Estimates from a network trained on simulations for real and hypothetical materials (not calculations):

1. Pnnm Zr2Se(010) on R-3m Bi2Se3(0001): ML-r2SCAN+rVV10 with HSE06 band edges (remark: this method failed a lab check) Ec − EF at the interface -0.54 eV
2. (103)-oriented Ag1 Hg2 In1 Te4 surface (I-4): ML-DFT-r2SCAN specific surface energy 0.26 J/m^2
3. glassy AlBSiOxNy (Al:B:Si = 58:33:9, O:N = 81:19): ML-r2SCAN+rVV10 (remark: a learned potential made the glass) E 127 GPa
4. glassy Zn0.63Ge0.21Sn0.16O1.37: ML-r2SCAN+rVV10 (remark: a learned potential made the glass) mass per unit volume 5.53 g/cm^3
5. monoclinic Sm2GeO5 (C2/c, no. 15), Ge–Sm antisite pair, charge: 0: ML-DFT-r2SCAN ΔE for site exchange of a nearby atom pair 3.75 eV
6. amorphous SiO2/HfO2 with a mixed-oxide dipole layer (75% Tm, 25% In): ML-DFT-r2SCAN (remark: a learned potential made the glass; this method failed a lab check; the HfO2 is largely crystalline) change in threshold voltage -0.201 V
7. AlBe on amorphous Al2O3, interfacial oxygen 4.5 nm⁻²: ML-DFT-r2SCAN (remark: a learned potential made the glass; this method failed a lab check) effective work function 3.50 eV
8. (211)-oriented B1 Ta3 surface (Pm-3n): ML-DFT-r2SCAN vacuum work function 3.91 eV
9. Cl1 F5 Ir1 K2 (P21/c): ML-DFT-r2SCAN valence-band hole effective mass 13.9 m_0
10. Bi1 Te3 Y1 (R3m): ML-DFT-r2SCAN predicted electronic band gap 1.33 eV
11. Mg2 O1 Se1 (R3m): ML-DFT-r2SCAN high-frequency dielectric constant ε∞ (r2SCAN) 4.23
12. Be6 O11 Si1 Sm2 (Pmn21): ML-DFT-HSE06 (remark: 4f levels left out) predicted electronic band gap 6.74 eV
13. Hf(0001) contact to WSe2 monolayer: ML-r2SCAN+rVV10 energy per unit area to separate the interface into unrelaxed slabs 1.67 J/m^2
14. AuCu on top of Si(111), with Mg segregated at the interface: ML-DFT-r2SCAN interface energy 0.38 J/m^2
15. α-Al, dilute solid solution of scandium: ML-DFT-r2SCAN ΔH_sol (elemental solute reference) -1.22 eV
16. amorphous B43Ni43Hf14 oxide: ML-r2SCAN+rVV10 (remark: a learned potential made the glass) formation energy -2.44 eV atom⁻¹
17. amorphous Ba63Ta37 oxide: ML-r2SCAN+rVV10 (remark: a learned potential made the glass) E 47.4 GPa
18. Sb (I4/mmm), dilute solid solution of manganese: ML-DFT-r2SCAN ΔH_sol (elemental solute reference) 0.16 eV
19. glassy HfZrOxNy (Hf:Zr = 74:26, O:N = 45:55): ML-r2SCAN with HSE06's shift (remark: a learned potential made the glass; this method failed a lab check) predicted optical gap E_opt from Tauc extrapolation 3.03 eV
20. BaSrHfMgPt5Au9 (P63mc): ML-DFT-r2SCAN G 36.0 GPa
21. K2 O21 V8 (C2/m): ML-r2SCAN+U (remark: without LO-TO splitting) top zone-centre optical mode 1092 cm-1
22. Na4SiTe2Se2 (Pnma): ML-r2SCAN+rVV10 ΔEf -0.97 eV atom⁻¹
23. Li2 S4 Sc1 U1 (P2/m): ML-r2SCAN+rVV10 αV/3 at 300 K 17.6 ×10⁻⁶ K⁻¹
24. BaZr0.25Ti0.75O3/KNbO3 heterostructure (substrate: Sr0.5Pb0.5ZrO3(001)): an ML model of a dielectric-dependent hybrid+SOC (remark: this method failed a lab check) ΔEv (BaZr0.25Ti0.75O3 relative to KNbO3) -0.13 eV